Estimates for ideal, clean interfaces

I41/amd YSi2(001) on Pnma SrZrO3(010)
functional: ML-r2SCAN+rVV10
remark: this method failed a lab check: work of separation
ideal work of separation: 1.35 J/m2

Bi₄Se₃(0001) (R3̄m)/As₂S₃(010) (P2₁/c)
functional: ML-r2SCAN+rVV10
remark: this method failed a lab check: work of separation
ideal work of separation: 0.29 J/m2

LaMg₃(110) (Fm3̄m)/MoO₃(100) (Pnma)
functional: ML-r2SCAN+rVV10
remark: this method failed a lab check: work of separation
ideal work of separation: 4.15 J/m2

Pnma Co2Si(101) on R-3m KNdTe2(10-14)
functional: ML-r2SCAN+rVV10
remark: this method failed a lab check: work of separation
ideal work of separation: 1.53 J/m2

Im-3m V(111) on P63/mmc Ta3AlC2(0001)
functional: ML-r2SCAN+rVV10
ideal work of separation: 4.75 J/m2

P21/m MoTe2(001) on F-43m ScAuSn(110)
functional: ML-r2SCAN+rVV10
remark: this method failed a lab check: work of separation
ideal work of separation: 1.01 J/m2

Sn(110) (I4₁/amd)/MoC(112̄0) (P6̄m2)
functional: ML-r2SCAN+rVV10
ideal work of separation: 2.32 J/m2

TmAu(110) (Pm3̄m)/CuAl(101̄) (C2/m)
functional: ML-r2SCAN+rVV10
ideal work of separation: 2.49 J/m2